Machine-learning estimates, not calculations

{"formula": "β-Si3N4", "sg": "No. 176", "case": "Si-site K neighboring Li at an interstitial site", "xc": "estimated HSE06 hybrid DFT", "remark": "shallow levels aren't counted", "charge-state transition level (−/2−) referenced to the VBM [eV]": 2.15}